| Crystal | Method | Remark | Work of interfacial separation [J m⁻²] |
|---|---|---|---|
| rhombohedral AlF3 (10-14)/orthorhombic RuAl2 (111) stack | ML-r2SCAN+rVV10 | this method failed a lab check | 1.11 |
| P63/mmc Cr2AlC(0001) on Pnma TiSi(110) | ML-r2SCAN+rVV10 | this method failed a lab check | 4.15 |
| cubic ZnTe (110)/rhombohedral RbHoS2 (10-14) stack | ML-r2SCAN+rVV10 | this method failed a lab check | 0.38 |
| Fm-3m PbTe(110) on P-3m1 CaI2(0001) | ML-r2SCAN+rVV10 | this method failed a lab check | 0.21 |
| orthorhombic ZrO2 (100)/monoclinic BiNbO4 (010) stack | ML-r2SCAN+rVV10 | this method failed a lab check | 2.27 |
| I4/mcm Cr5B3(112) on P63/mmc Ru(0001) | ML-r2SCAN+rVV10 | this method failed a lab check | 5.48 |
| orthorhombic V2MoO8 (010)/tetragonal Cu2CdSiTe4 (103) stack | ML-r2SCAN+rVV10 | this method failed a lab check | 0.79 |
| cubic Cs2ZrCl6 (111)/cubic Ge (111) stack | ML-r2SCAN+rVV10 | this method failed a lab check | 0.29 |
| cubic PbSe (111)/cubic HfO2 (111) stack | ML-r2SCAN+rVV10 | this method failed a lab check | 0.27 |
| orthorhombic Pt2Ge3 (100)/tetragonal OsAl2 (001) stack | ML-r2SCAN+rVV10 | this method failed a lab check | 2.99 |
| orthorhombic Cu3PSe4 (010)/cubic Cu (110) stack, lattice match 2 | ML-r2SCAN+rVV10 | this method failed a lab check | 1.58 |
| cubic Mo (110)/hexagonal ThNi2 (10-10) stack | ML-r2SCAN+rVV10 | this method failed a lab check | 4.91 |
| tetragonal CsAuCl3 (100)/tetragonal Ba2HfS4 (001) stack | ML-r2SCAN+rVV10 | this method failed a lab check | 0.35 |
| cubic RuAl (110)/rhombohedral In6WO12 (11-20) stack | ML-r2SCAN+rVV10 | this method failed a lab check | 1.71 |
| cubic YPt3 (100)/orthorhombic SrY2O4 (100) stack | ML-r2SCAN+rVV10 | this method failed a lab check | 1.47 |
| cubic Al (111)/hexagonal MnAs (10-11) stack, lattice match 3 | ML-r2SCAN+rVV10 | this method failed a lab check | 1.81 |